Machine-learning estimates for possibly hypothetical materials:

| Compound | Space group | Method | Interband contribution to ε2 at 1.25 eV |
|---|---|---|---|
| RuPd15Be16 | Cmce | ML-r2SCAN meta-GGA | 26.7 |
| pyrite-type OsSe2 | - | ML-r²SCAN+rVV10 | 1.08 |
| La3SCu3 | Cmcm | ML-r2SCAN meta-GGA | 28.1 |
| ZrNbZn17 | R3m | ML-r2SCAN meta-GGA | 32.6 |
| PdScZnSi | F-43m | ML-r2SCAN meta-GGA | 20.7 |
| TiCoZnSn | F-43m | ML-r2SCAN meta-GGA | 27.0 |
| La2AlZnGa | P-62m | ML-r2SCAN meta-GGA | 36.4 |
| K4UNp3S8 | R-3m | ML-r²SCAN+rVV10 | 3.63 |
| Ag4Cd3Sn | Pmma | ML-r2SCAN meta-GGA | 34.6 |
| Hf7Pd35Te12 | I4/mmm | ML-r2SCAN meta-GGA | 18.6 |
| Ba7In7FePd15 | Pbcm | ML-r2SCAN meta-GGA | 23.7 |
| Pd6Ge2P | P-62m | ML-r2SCAN meta-GGA | 23.0 |